Surrogate-model predictions for materials that may not exist

compound, symmetry, method, predicted smallest direct gap [eV]
Ge2Si, No. 12, ML-r2SCAN, 0.68